Pd4SnSi (space group C2/m) / ML-r2SCAN / bare plasma frequency ωpl 5.71 eV